Machine-learning estimates, not calculations

Compound & Symmetry & Case & Method & Result \\
\hline
hafnium oxide & Pca2_1 & Li_i–Mo_Hf pair & ML-predicted hybrid DFT (HSE06) & pairing energy (energy released on pairing) for Mo_Hf^{4-} + Li_i^{-} ⇌ (Mo_Hf–Li_i)^{5-} 1.14 eV \\
4H-SiC & P63mc & N on C's site next to interstitial Cl & ML-estimated hybrid DFT (HSE06) & pairing energy (energy released on pairing) for Fermi level at the conduction band minimum 1.16 eV \\